- rhombohedral GaSeCl (R-3): ML-r2SCAN+rVV10 predicted bandgap 3.07 eV
- trigonal Na4CuMo16O45 (P-3): ML-r2SCAN+U predicted bandgap 0.09 eV
- rhombohedral RbIrS2 (R-3m): ML-PBEsol predicted bandgap 1.18 eV
- triclinic Li2PuMo2O10 (P-1): ML-r2SCAN+U predicted bandgap 2.10 eV